Machine-learning estimates, not calculations

At the ML-predicted HSE06 level, the vacancy–Li complex (Va(O)–Li(i)) in α-quartz SiO2 shows a binding energy for p-type limit, EF = Ev (energy released on pairing) of -1.63 eV. According to ML-HSE06, Ti on Ca's site next to a vacancy of F in CaF2 [Fm-3m] has a binding energy for Ti(Ca)²⁺ + Va(F)⁺ -> (Ti(Ca)-Va(F))³⁺ (energy released on pairing) of -0.63 eV. According to estimated r²SCAN, Mn(i) migration in AlN (q=+2) has a migration barrier of 1.8 eV. According to ML-estimated HSE06, the C–La complex (C(Be)–La(Be)) in alpha-BeO (remark: shallow levels aren't counted) has a (+/−) level's depth below the conduction band minimum of 3.09 eV. At the ML-predicted HSE06 level, Al on Hf's site next to B on Zr's site in HfZrO4 [Pc] (an ordered alloy) (remark: shallow levels aren't counted) shows a (+/0) level's depth below the conduction band minimum of 4.77 eV. At the estimated HSE06 level, the Zr–Ga complex (Zr(Ga)–Ga(i)) in GaN shows a binding energy for n-type limit, EF = Ec (energy released on pairing) of 0.74 eV. According to ML-estimated r²SCAN, Fe migration by the vacancy mechanism in SnO2 [P42/mnm] (rutile, on Sn's site, paired with a vacancy of Sn, charge 0) has a migration barrier of 3.5 eV. According to ML-r²SCAN, Co(i) migration in GeO2 [P42/mnm, #136] (rutile, q=+3) has a migration barrier of 2.13 eV. According to ML-predicted HSE06, the Ag–Ga complex (Ag(In)–Ga(P)) in InP (remark: shallow levels aren't counted) has a (2+/0) level's depth below the conduction band minimum of 0.67 eV. At the ML-predicted r²SCAN level, Pd(i) migration in Y3Al5O12 [Ia-3d, #230] (garnet, q=+2) shows a migration barrier of 0.97 eV. According to ML-predicted HSE06, the Ga–K complex (Ga(Si)–K(i)) in 4H-SiC [P63mc, #186] has a binding energy for EF = Ev + Eg/2 (energy released on pairing) of 0.68 eV. At the estimated r²SCAN level, Au(i) migration in AlAs (q=-1) shows a migration barrier of 0.7 eV.